Approximate values from a learned model (not first-principles results).

We ran ML-r2SCAN + SOC on C26H36S2O6P2 (P-1) and found that its conduction spin splitting is 0 meV. We ran ML-r2SCAN + SOC on monoclinic Li₂ZrBr₂Cl₄ (C2/m, monoclinic) and found that its conduction spin splitting is 0 meV. When Ti2Pd2GaSb (I-42d) is calculated with ML-r2SCAN + SOC, the conduction spin splitting is 1 meV. We ran ML-r2SCAN + SOC on trigonal ZnTiWO₆ (P-31c, trigonal) and found that its conduction spin splitting is 0 meV. We ran ML-r2SCAN + SOC on triclinic C₁₇H₁₄Cu₂I₂NP (P-1, triclinic) and found that its conduction spin splitting is 0 meV. We ran ML-r2SCAN + SOC on BAsSe3 (P21/m) and found that its conduction spin splitting is 0 meV. We ran ML-r2SCAN + SOC on monoclinic Rb₃TlSn₂S₆ (C2/m, monoclinic) and found that its conduction spin splitting is 0 meV. When beta-WCl₆ is calculated with ML-r2SCAN + SOC, the conduction spin splitting is 0 meV. When tetragonal BaSi₂S₅ (I-42m, tetragonal) is calculated with ML-r2SCAN + SOC, the conduction spin splitting is 0 meV. When rhombohedral HgW₂Te₄ (R-3m, rhombohedral) is calculated with ML-r2SCAN + SOC, the conduction spin splitting is 0 meV. When monoclinic N₁₆S₁₂ (P2₁/c, monoclinic) is calculated with ML-r2SCAN + SOC, the conduction spin splitting is 0 meV. When orthorhombic Gd₂AgScSe₅ (Cmc2₁, orthorhombic) is calculated with ML-r2SCAN + SOC, the conduction spin splitting is 0 meV.